Estimated by a model fitted to DFT

estimated HSE06 predicts that the first-neighbour pair formed by a single Sn atom replacing Si and a vacant Si site in α-quartz SiO2 (P3221) has a pair binding energy (Sn_Si(0) + v_Si(0) → Sn_Si–v_Si(0)) of 1.53 eV.
estimated HSE06 predicts that Ta replacing a Hf atom beside a Sc atom occupying a Hf site in monoclinic HfO2 has a binding energy in the neutral charge state of 4.29 eV.
estimated HSE06 predicts that the Au_Si-N_C complex in 4H-SiC (P63mc) has a fixed-charge binding energy (q = -1) of 1.99 eV.
ML-predicted HSE06 predicts that Sn on the Al sublattice paired with a single La atom replacing Al at nearest-neighbour distance in α-Al2O3 has a binding energy with the Fermi level at the valence band's top of -0.4 eV.